compound & space group & method & remark & glass limit of κ_lat [W/mK] \\
\hline
SrGa6Sn3O16 & P-1 & ML-r2SCAN & - & 1.31 \\
tetragonal CuCo2ZnTe & P4/mmm & ML-r2SCAN & probably metallic, and in good metals electrons carry most of the heat & 0.792 \\
cubic CaLa2O4 & Fd-3m & ML-r2SCAN & - & 0.86 \\
C14H19N3 & Pm & ML-r2SCAN+rVV10 & - & 1.07 \\